Surrogate-model predictions

ML-r2SCAN+rVV10 run on YI3 (0001) covered by WN (0001) (remark: this method failed a lab check: work of separation) finished: work of separation per unit area = 0.54 J m⁻²
ML-r2SCAN+rVV10 run on NaLuS2 (0001) covered by SnF4 (001) finished: work of separation per unit area = 0.5 J m⁻²
ML-r2SCAN+rVV10 run on ScAl3 (100) covered by Y3Ge5 (001) finished: work of separation per unit area = 2.59 J m⁻²
ML-r2SCAN+rVV10 run on tetragonal PbTiO3 (100) covered by CoB (110) (remark: this method failed a lab check: work of separation) finished: work of separation per unit area = 1.9 J m⁻²
ML-r2SCAN+rVV10 run on Ni3Se2 (10-11) covered by Mo3Ge (110) finished: work of separation per unit area = 3.05 J m⁻²
ML-r2SCAN+rVV10 run on In (001) covered by TaRu (111) finished: work of separation per unit area = 3.11 J m⁻²
ML-r2SCAN+rVV10 run on Fd-3m YPt2(100) on Pnma SrH2(100) (remark: this method failed a lab check: work of separation) finished: work of separation per unit area = 1.77 J m⁻²
ML-r2SCAN+rVV10 run on PaAs (100) covered by MnPt (001) finished: work of separation per unit area = 3.64 J m⁻²
ML-r2SCAN+rVV10 run on YPo (100) covered by Ag (111) finished: work of separation per unit area = 1.19 J m⁻²
ML-r2SCAN+rVV10 run on Cmcm YGe3(010) on P63/mmc Tm(10-10) finished: work of separation per unit area = 3.28 J m⁻²
ML-r2SCAN+rVV10 run on ZrCl2 (0001) covered by V2AlC (10-10) (remark: this method failed a lab check: work of separation) finished: work of separation per unit area = 0.16 J m⁻²
ML-r2SCAN+rVV10 run on C2/m As2Te3(001) on R-3m RbHoSe2(0001) finished: work of separation per unit area = 0.31 J m⁻²
ML-r2SCAN+rVV10 run on Te2SO7 (010) covered by ScPt3 (100) (remark: this method failed a lab check: work of separation) finished: work of separation per unit area = 0.69 J m⁻²
ML-r2SCAN+rVV10 run on P63/mmc ZrNi3(10-10) on I-42m Ag2BaGeS4(100) (remark: this method failed a lab check: work of separation) finished: work of separation per unit area = 1.98 J m⁻²
ML-r2SCAN+rVV10 run on P-3m1 Pd3P2S8(0001) on P-3m1 SnSe2(0001) finished: work of separation per unit area = 0.13 J m⁻²
ML-r2SCAN+rVV10 run on NiAl (110) deposited on TiO2 (101) (anatase type) (remark: this method failed a lab check: a work of adhesion's change between two substrates) finished: interface separation energy = 0.85 J m⁻²
ML-r2SCAN+rVV10 run on R3c BiAlO3(11-20) on Pm-3m LaAlO3(110) finished: work of separation per unit area = 3.69 J m⁻²
ML-r2SCAN+rVV10 run on Ni3Ge (111) covered by Ti3O (0001) finished: work of separation per unit area = 4.98 J m⁻²
ML-r2SCAN+rVV10 run on CdSnAs2 (100) covered by CuAu3 (100) (remark: this method failed a lab check: work of separation) finished: work of separation per unit area = 1.66 J m⁻²
ML-r2SCAN+rVV10 run on TbTe (100) covered by Hf (10-11) finished: work of separation per unit area = 1.84 J m⁻²
ML-r2SCAN+rVV10 run on Fm-3m NbN(100) on I4/mmm In(001) finished: work of separation per unit area = 1.09 J m⁻²
ML-r2SCAN+rVV10 run on CaNb2O4 (100) covered by ZnIn2Se4 (100) finished: work of separation per unit area = 1.26 J m⁻²
ML-r2SCAN+rVV10 run on cubic C (100) covered by Sr3Sn2O7 (100) finished: work of separation per unit area = 1.66 J m⁻²
ML-r2SCAN+rVV10 run on NaHoS2 (0001) covered by Pt2Ge (10-10) (remark: this method failed a lab check: work of separation) finished: work of separation per unit area = 0.61 J m⁻²
ML-r2SCAN+rVV10 run on SrHg (110) covered by hexagonal La (0001) finished: work of separation per unit area = 1.48 J m⁻²
ML-r2SCAN+rVV10 run on K3OI (110) covered by NbSe2 (0001) (remark: this method failed a lab check: work of separation) finished: work of separation per unit area = 0.41 J m⁻²
ML-r2SCAN+rVV10 run on YB2 (11-20) covered by ZrGe2 (001) finished: work of separation per unit area = 2.21 J m⁻²
ML-r2SCAN+rVV10 run on Al(001) on SrF2(111) (fluorite structure) (remark: this method failed a lab check: a work of adhesion's change between two substrates) finished: interface separation energy = 0.35 J m⁻²
ML-r2SCAN+rVV10 run on Al3Sc (111) deposited on zircon-structured ZrSiO4 (100) (remark: this method failed a lab check: a work of adhesion's change between two substrates) finished: interface separation energy = 1.09 J m⁻²
ML-r2SCAN+rVV10 run on Mo3Ga (110) covered by Fe (110) finished: work of separation per unit area = 5 J m⁻²
ML-r2SCAN+rVV10 run on R-3m RbErS2(0001) on I4/m Ga2Te5(100) finished: work of separation per unit area = 0.34 J m⁻²
ML-r2SCAN+rVV10 run on Pnma ThSe2(001) on P63/mmc WSe2(0001) finished: work of separation per unit area = 0.37 J m⁻²